| crystal | symmetry | case | method | remark | result |
|---|---|---|---|---|---|
| CdS–Cd0.3125Mg0.6875S0.0625Se0.9375 heterointerface (substrate: InP(110)) | - | - | ML-HSE06 with spin–orbit coupling | this method failed a lab check | band offset CBM(Cd0.3125Mg0.6875S0.0625Se0.9375) − CBM(CdS) 0.74 eV |
| orthorhombic Ti8CoAl2 | Immm | - | ML-DFT (r2SCAN) | - | bulk modulus B_0 119 GPa |
| amorphous Ho0.8Mg0.2O1.4 on InAs | - | - | ML-r²SCAN with hybrid band edges | a learned potential made the glass; this method failed a lab check; 4f levels left out | conduction-edge offset (Ho0.8Mg0.2O1.4 relative to InAs) 3.08 eV |
| monoclinic Y7SiTe7Se5 | C2/c | - | ML-hybrid DFT (HSE06) | - | electronic contribution to the dielectric constant 7.73 |
| monoclinic Ge2As2S7 | Pc | - | ML-r²SCAN+rVV10 | - | average lattice thermal conductivity κ_L at 300 K without isotope scattering (Boltzmann transport equation, r2SCAN) 1.13 W/(m K) |
| a-SiO2 with a Mo3Re metal gate | - | - | ML-DFT (r2SCAN) | a learned potential made the glass | work of adhesion W_ad for rigid separation 1.82 J m-2 |
| NbI2Cl2 | Immm | - | ML-r²SCAN+rVV10 | - | enthalpy of formation -1.08 eV atom⁻¹ |
| amorphous Ta65Zr35 | - | - | ML-DFT (r2SCAN) | a learned potential made the glass | mass density (ρ) 12.37 g cm⁻³ |
| amorphous Ge22Se15Te63 | - | - | ML-r²SCAN+D3 | a learned potential made the glass | formation energy per atom (ΔE_f) 0.03 eV atom⁻¹ |
| AlP–In0.5Ga0.5As0.125P0.875 heterointerface (substrate: In0.375Al0.625As(001)) | - | - | ML-HSE06 with spin–orbit coupling | this method failed a lab check | band offset CBM(In0.5Ga0.5As0.125P0.875) − CBM(AlP) 0.26 eV |
| CaB2O4(101)/TiO2(112) (I4_1/amd) junction | - | - | ML-r²SCAN+rVV10 with HSE06 band edges | - | band offset VBM(CaB2O4) − VBM(TiO2) -0.25 eV |
| monoclinic Ir2Ga5 | C2/c | (1 1 -1) face | ML-DFT (r2SCAN) | - | WF 4.37 eV |
| Ac(110) contact to cubic CuI(111)A, lattice match 2 | - | - | ML-r²SCAN+rVV10 with HSE06 band edges | this method failed a lab check | electron Schottky barrier 1.01 eV |
| a-ZrO2 with a Mn3Rh metal gate | - | - | ML-DFT (r2SCAN) | a learned potential made the glass; this method failed a lab check | effective work function 4.33 eV |
| rhombohedral Cs2Ba2SrO4 | R-3m | - | ML-r²SCAN+rVV10 | - | m_e* 0.57 m_e |
| hexagonal PtAgBi | P6_3/mmc | (10-12) face | ML-r²SCAN+rVV10 | - | WF 4.37 eV |
| AlSb/Al0.25Ga0.75P on AlP0.625Sb0.375(001) | - | - | ML-HSE06 with spin–orbit coupling | this method failed a lab check | band offset VBM(AlSb) − VBM(Al0.25Ga0.75P) 0.87 eV |
| monoclinic BiTaF8 | P2_1/m | - | ML-hybrid DFT (HSE06) | - | electronic contribution to the dielectric constant 2.55 |
| KSbS2 | P1 | Sb vacancy, in the growth that favours it most | ML-r²SCAN with HSE06 band edges | further charges may be stable | defect formation energy E^f for a mid-gap Fermi level 0.78 eV |
| a-ZrO2 with a MnSb metal gate, with 7 interfacial O atoms per nm² | - | - | ML-DFT (r2SCAN) | a learned potential made the glass | work of adhesion W_ad for rigid separation 2.31 J m-2 |
| tetragonal Mg3Tl6Al4Sn3P16 | I-42d | - | ML-hybrid DFT (HSE06) | - | estimated bandgap 1.42 eV |
| tetragonal Y6In7Cu14Ag3 | P-4m2 | - | ML-DFT (r2SCAN) | - | enthalpy of formation -0.28 eV atom⁻¹ |
| rhombohedral Y(OH)3 | R-3 | (40-41) face | ML-DFT (r2SCAN) | - | γ_surf 0.51 J m-2 |
| tetragonal PbHfTiSnO6 | P4/mmm | - | ML-DFT (r2SCAN) | - | ion-clamped dielectric constant (r²SCAN) 6.19 |